Surrogate-model predictions

At the ML-predicted r²SCAN+rVV10 level, InGaO₃(0001) deposited on RbDyO₂(0001) shows a work per unit area to separate the interface into two free surfaces of 1.52 J/m2.
According to ML-predicted r²SCAN+rVV10, BaNiO₃(101̄0) deposited on SiS₂(100) has a work per unit area to separate the interface into two free surfaces of 0.17 J/m2.
At the ML-predicted r²SCAN+rVV10 level, Os(101̄1) deposited on Ti₃O(101̄1) shows a work per unit area to separate the interface into two free surfaces of 5.89 J/m2.
According to ML-predicted r²SCAN+rVV10, Ir(001) in contact with zinc blende-structured BN(110) (remark: this method failed its lab check) has a reversible work per unit area to separate the interface into two free surfaces of 2.48 J/m2.
At the ML-predicted r²SCAN+rVV10 level, Im-3m Ta(110) on R-3m BaTiF6(11-20) (remark: this method failed a lab check: work of separation) shows a work per unit area to separate the interface into two free surfaces of 0.86 J/m2.
According to ML-predicted r²SCAN+rVV10, Hf₂Si(001) deposited on NaBr(100) (remark: this method failed a lab check: work of separation) has a work per unit area to separate the interface into two free surfaces of 0.56 J/m2.
At the ML-predicted r²SCAN+rVV10 level, P63/m Nb3S4(10-10) on P-3m1 La2O3(0001) (remark: this method failed a lab check: work of separation) shows a work per unit area to separate the interface into two free surfaces of 1.31 J/m2.
According to ML-predicted r²SCAN+rVV10, Pd₃Sn(111) deposited on LiNbO₂(0001) (remark: this method failed a lab check: work of separation) has a work per unit area to separate the interface into two free surfaces of 1.18 J/m2.
At the ML-predicted r²SCAN+rVV10 level, YPt₃(111) deposited on LaCd(111) shows a work per unit area to separate the interface into two free surfaces of 3.5 J/m2.
At the ML-predicted r²SCAN+rVV10 level, P6/mmm TiB2(0001) on I-42d CuGaSe2(110) (remark: this method failed a lab check: work of separation) shows a work per unit area to separate the interface into two free surfaces of 3.15 J/m2.
At the ML-predicted r²SCAN+rVV10 level, Fm-3m VN(100) on P63/mmc MoSe2(0001) (remark: this method failed a lab check: work of separation) shows a work per unit area to separate the interface into two free surfaces of 0.64 J/m2.
According to ML-predicted r²SCAN+rVV10, I4/mcm Zr2Si(211) on R-3c GaBO3(10-11) (remark: this method failed a lab check: work of separation) has a work per unit area to separate the interface into two free surfaces of 2.18 J/m2.
According to ML-predicted r²SCAN+rVV10, Sr(0001) deposited on HoTl(100) has a work per unit area to separate the interface into two free surfaces of 1.68 J/m2.
At the ML-predicted r²SCAN+rVV10 level, Cr(100) deposited on Sr₂Nb₂O₇(010) (remark: this method failed a lab check: work of separation) shows a work per unit area to separate the interface into two free surfaces of 1.49 J/m2.
At the ML-predicted r²SCAN+rVV10 level, TaNi₃(100) deposited on LiGa(111) shows a work per unit area to separate the interface into two free surfaces of 2.18 J/m2.
At the ML-predicted r²SCAN+rVV10 level, HoHg(110) deposited on cubic HfO₂(111) (remark: this method failed a lab check: work of separation) shows a work per unit area to separate the interface into two free surfaces of 1.53 J/m2.